Machine-learning estimates, not calculations

{"compound": "Ti(0001) on top of BaF2(110)", "method": "surrogate r2SCAN+rVV10", "remark": "this method failed a lab check: a work of adhesion's change between two substrates", "work of separation [J/m²]": 0.9}
{"compound": "body-centered cubic Na(100) on top of tetragonal NbPd3(001)", "method": "surrogate r2SCAN+rVV10", "work of separation [J/m²]": 1.5}
{"compound": "tetragonal Ti5Si4(101) on top of monoclinic Ag2SiS3(001)", "method": "surrogate r2SCAN+rVV10", "remark": "this method failed a lab check: work of separation", "work of separation [J/m²]": 1.7}
{"compound": "cubic LaB6(111) on top of 413 MAX phase AlTi4N3(0001)", "method": "surrogate r2SCAN+rVV10", "work of separation [J/m²]": 4}
{"compound": "hexagonal TaSi2(10-11) on top of L12 TmIn3(100)", "method": "surrogate r2SCAN+rVV10", "work of separation [J/m²]": 2.4}
{"compound": "cubic NbC(100) on top of hexagonal CuScO2(10-10)", "method": "surrogate r2SCAN+rVV10", "remark": "this method failed a lab check: work of separation", "work of separation [J/m²]": 1.3}
{"compound": "orthorhombic Ba3P4(100) on top of cubic Li2Te(110)", "method": "surrogate r2SCAN+rVV10", "work of separation [J/m²]": 0.7}
{"compound": "cubic ScS(100) on top of orthorhombic YSi(010)", "method": "surrogate r2SCAN+rVV10", "work of separation [J/m²]": 1.5}
{"compound": "tetragonal Ti5Si4(001) on top of cubic SrHg(110)", "method": "surrogate r2SCAN+rVV10", "work of separation [J/m²]": 1.8}
{"compound": "Be(0001) on top of NbO(110)", "method": "surrogate r2SCAN+rVV10", "remark": "this method has passed no lab check, and failed one on pairs that react", "work of separation [J/m²]": 2.9}
{"compound": "Fm-3m Pd(110) on Pm-3m NbIr3(100)", "method": "surrogate r2SCAN+rVV10", "work of separation [J/m²]": 4.7}
{"compound": "Cu(111) on top of rutile-type GeO2(101)", "method": "surrogate r2SCAN+rVV10", "remark": "this method failed a lab check: a work of adhesion's change between two substrates", "work of separation [J/m²]": 1.6}
{"compound": "body-centered cubic V(100) on top of cubic Laves phase MgCu2(111)", "method": "surrogate r2SCAN+rVV10", "work of separation [J/m²]": 3.4}
{"compound": "orthorhombic Y4C5(110) on top of scheelite-type CaZnF4(112)", "method": "surrogate r2SCAN+rVV10", "remark": "this method failed a lab check: work of separation", "work of separation [J/m²]": 1.8}
{"compound": "Pnma Pd3B(001) on Im-3m Mo(110)", "method": "surrogate r2SCAN+rVV10", "work of separation [J/m²]": 4.3}
{"compound": "hexagonal Pt2Si3(0001) on top of hexagonal YCu5(10-10)", "method": "surrogate r2SCAN+rVV10", "work of separation [J/m²]": 3.1}
{"compound": "Im-3m Mo(110) on Pm-3m TbZn(111)", "method": "surrogate r2SCAN+rVV10", "work of separation [J/m²]": 3.5}
{"compound": "orthorhombic Mo2C(010) on top of cubic CoGa(110)", "method": "surrogate r2SCAN+rVV10", "work of separation [J/m²]": 3.7}
{"compound": "P6222 NbSi2(10-11) on Pm-3m TbMg(111)", "method": "surrogate r2SCAN+rVV10", "work of separation [J/m²]": 2.9}
{"compound": "cubic SrHg(100) on top of ε-Ni3N(0001)", "method": "surrogate r2SCAN+rVV10", "work of separation [J/m²]": 3.1}
{"compound": "P63mc KSnAs(10-10) on P-3m1 BaMg2Bi2(0001)", "method": "surrogate r2SCAN+rVV10", "work of separation [J/m²]": 0.6}
{"compound": "Fm-3m Th(110) on Fm-3m ScB12(100)", "method": "surrogate r2SCAN+rVV10", "work of separation [J/m²]": 3.7}
{"compound": "P42/mnm RuO2(100) on Pm-3m SrTiO3(110)", "method": "surrogate r2SCAN+rVV10", "remark": "this method failed a lab check: work of separation", "work of separation [J/m²]": 1.9}
{"compound": "trigonal Si3N4(10-10) on top of cubic Cu3VS4(110)", "method": "surrogate r2SCAN+rVV10", "work of separation [J/m²]": 1.5}